Estimates, from a fitted model

ML-estimated coefficient of thermal conductivity [W/(cm K)]
rubidium tin arsenide (Rb5SnAs3) (Pnma, No. 62): 0.0065
lithium yttrium lutetium fluoride (LiY0.87Lu0.13F4): 0.0475
calcium aluminum iron oxide (Ca2Al0.15Fe1.85O5): 0.056
hafnium platinum fluoride (HfPtF6): 0.0239
Mn3P1.9As0.1: 0.0366
K2Cu6.9B0.1P8Br6: 0.0098
aluminum lithium sulfide (AlLiS2): 0.104
Cd3As2Se4O4: 0.0113
silver aluminum gallium telluride (AgAl0.49Ga0.51Te2): 0.0107
silver chromium tin sulfide (AgCr1.7Sn0.3S4): 0.0143
cobalt gallium selenide (Co3Ga2Se2): 0.0295
BrErO: 0.0373
BaLi2S2 (I4/mmm): 0.0222
Fe1.9Mg0.1SiO4: 0.0296
SiH4: 0.069
YGeTe3: 0.0129
Ca2Se3: 0.0172
MgMnGe6C2 (R-3, No. 148): 0.063
HfCd4Ge3: 0.124
Cu0.75Ag0.2InTe1.8Se0.2: 0.0143
ZnMgSiO4: 0.0409
ClCs0.04Rb0.96: 0.0210
thallium gallium silver selenide (Tl0.1GaAg0.9Se2) (I-42d, No. 122): 0.0068
SrH2O2: 0.081